Neural-network predictions

We ran ML-r2SCAN+rVV10 on AsSbO5 (space group P-1) and found that its modulus of rigidity is 61 GPa. When BiCu2Mn3AsO9 (space group P21) is calculated with ML-r2SCAN, the modulus of rigidity is 38 GPa. When Ga2Zn23Y10Ge6 (space group Fm-3m) is calculated with ML-r2SCAN, the modulus of rigidity is 51 GPa. We ran ML-r2SCAN+U on Na3AlP2O8 (space group P-1) and found that its modulus of rigidity is 37 GPa. We ran ML-r2SCAN on BaAs2O6 (space group Cmcm) and found that its modulus of rigidity is 69 GPa. When SrSi8As3 (space group C2/m) is calculated with ML-r2SCAN+rVV10, the modulus of rigidity is 34 GPa. We ran ML-r2SCAN on ZrLaC2 (space group Cc) and found that its modulus of rigidity is 62 GPa. We ran ML-r2SCAN+rVV10 on Mo2La5SrO12Cl5 (space group P-1) and found that its modulus of rigidity is 39 GPa. When SnGeSb6H4Br4 (space group P21) is calculated with ML-r2SCAN+rVV10, the modulus of rigidity is 7 GPa. We ran ML-r2SCAN on ScTaO4 (space group Cmmm) and found that its modulus of rigidity is 105 GPa. We ran ML-r2SCAN on BeTbB2 (space group Pnma) and found that its modulus of rigidity is 121 GPa. When LaIn2 (space group Fm-3m) is calculated with ML-PBEsol, the modulus of rigidity is 24 GPa.